- amorphous Hf₀.₉₁Al₀.₀₉OxNy (N/(N+O) = 0.2): ML-DFT (r2SCAN) (remark: a learned potential made the glass) low-frequency dielectric constant 20.8
- amorphous Ge₁₇P₅Te₇₈: ML-DFT (r2SCAN) (remark: a learned potential made the glass) low-frequency dielectric constant 29.4
- amorphous Si₀.₆₂Nb₀.₃₄Ca₀.₀₄OxNy (N/(N+O) = 0.51): ML-DFT (r2SCAN) (remark: a learned potential made the glass) low-frequency dielectric constant 12.6
- amorphous Zn₀.₃₇Si₀.₃₃Ga₀.₃O₁.₄₈: ML-DFT (r2SCAN) (remark: a learned potential made the glass) low-frequency dielectric constant 8.7
- amorphous In45Zn41Ga14 oxide: ML-DFT (r2SCAN) (remark: a learned potential made the glass) low-frequency dielectric constant 14.4
- amorphous Si₀.₅₅Y₀.₄₅OxNy (N/(N+O) = 0.47): ML-DFT (r2SCAN) (remark: a learned potential made the glass) low-frequency dielectric constant 13.5
- amorphous In₀.₄₂Zn₀.₃₄Ge₀.₁₆Sn₀.₀₈O₁.₄₅: ML-DFT (r2SCAN) (remark: a learned potential made the glass) low-frequency dielectric constant 14.0
- amorphous As₂₇Ge₄Sb₅Te₆₄: ML-DFT (r2SCAN) (remark: a learned potential made the glass) low-frequency dielectric constant 28.9
- amorphous Si67B24Al9 oxynitride with 64% N: ML-DFT (r2SCAN) (remark: a learned potential made the glass) low-frequency dielectric constant 6.62
- amorphous Zn₀.₆Sr₀.₂₂Ga₀.₁₃Ti₀.₀₅O₁.₁₁₅: ML-DFT (r2SCAN) (remark: a learned potential made the glass) low-frequency dielectric constant 12.9
- amorphous As₃₁Ge₂₄Te₄₅: ML-DFT (r2SCAN) (remark: a learned potential made the glass) low-frequency dielectric constant 21.0
- amorphous Ge₅₇S₂₃Sb₂₀: ML-DFT (r2SCAN) (remark: a learned potential made the glass) low-frequency dielectric constant 25.7
- amorphous Si₀.₈₃Zn₀.₁₇OxNy (N/(N+O) = 0.45): ML-DFT (r2SCAN) (remark: a learned potential made the glass) low-frequency dielectric constant 7.07
- amorphous Hf₀.₇₉Zr₀.₁₄Mg₀.₀₇O₁.₉₃: ML-DFT (r2SCAN) (remark: a learned potential made the glass) low-frequency dielectric constant 19.7
- amorphous Al84Mg16 oxide: ML-DFT (r2SCAN) (remark: a learned potential made the glass) low-frequency dielectric constant 8.6
- amorphous Hf₀.₅₃P₀.₂₅Sr₀.₂₂OxNy (N/(N+O) = 0.46): ML-DFT (r2SCAN) (remark: a learned potential made the glass) low-frequency dielectric constant 15.8
- a-TiO₂-Nb₂O₅-MgO (molar ratio 82:9.3:8.7): ML-DFT (r2SCAN) (remark: a learned potential made the glass) low-frequency dielectric constant 29.2
- amorphous Hf₀.₆₅Zr₀.₃₅OxNy (N/(N+O) = 0.11): ML-DFT (r2SCAN) (remark: a learned potential made the glass) low-frequency dielectric constant 22.4
- amorphous Al₀.₃₉Si₀.₃₈Hf₀.₂₃O₁.₈₀₅: ML-DFT (r2SCAN) (remark: a learned potential made the glass) low-frequency dielectric constant 8.1
- amorphous Bi₀.₄₄Ta₀.₄₄Nb₀.₁₂O₂.₀₆: ML-DFT (r2SCAN) (remark: a learned potential made the glass) low-frequency dielectric constant 25.2
- a-HfO₂-In₂O₃-ZrO₂ (molar ratio 64.4:13:22.6): ML-DFT (r2SCAN) (remark: a learned potential made the glass) low-frequency dielectric constant 19.5
- amorphous Y₀.₈₂Hf₀.₁₈O₁.₅₉: ML-DFT (r2SCAN) (remark: a learned potential made the glass) low-frequency dielectric constant 18.9
- amorphous TiOxNy (N/(N+O) = 0.22): ML-DFT (r2SCAN) (remark: a learned potential made the glass) low-frequency dielectric constant 35.3
- amorphous Ni₃Si₇₈Ta₁₉ (2.651 g/cc): ML-DFT (r2SCAN) (remark: a learned potential made the glass) low-frequency dielectric constant 20.1